Estimates, from a fitted model

Columns: ML-estimated photoelectric threshold [eV]; ML-estimated melting temperature [kelvins]; ML-estimated formation enthalpy [eV/atom]
CaHg2As2 | 4.87, 1003, -0.45
NbAg2Te2 | 5.01, 1229, -0.30
Ca2LuNbO6 | 7.04, 2534, -3.42
HoIO | 6.53, 1753, -3.01
Sm2S2.4O0.6 | 6.54, 1953, -2.74
MgSn2Pb2Se6 | 5.21, 1066, -0.61
Sn3AgPS6 | 5.47, 879, -0.37
Li0.3Cu1.7S3Si | 5.92, 1190, -0.69
Li3WCSeN4 | 6.34, 1014, -0.61
Rb4SnCl6 | 5.92, 748, -1.91
Cu1.9Li0.1SnS3 | 5.51, 1055, -0.46
ordered SnSe0.5S0.5 | 4.91, 1072, -0.49
ZrS0.56Se1.44 | 6.35, 1548, -1.58
Ba3NaZn10Sb3As6 | 3.98, 1256, -0.58
YCuSF | 4.95, 1470, -2.39
Zn1.49Al0.51N2 | 5.45, 1634, -0.42
SrMg2As2 | 4.35, 1755, -1.08
V4HgO11 | 8.16, 1066, -2.13
Nb2OsO2F14 | 10.03, 464, -2.55
BaCu0.95Zn0.05SeF | 4.36, 1373, -2.21
Al2ZnGeN4 | 6.35, 2147, -1.04
MgH2C2ClN3 (P2_1/c, no. 14) | 7.82, 656, -0.41
Sr3InAs3 (Pnma, no. 62) | 3.69, 1581, -1.11
B1.98Al0.02O3 | 9.15, 806, -2.67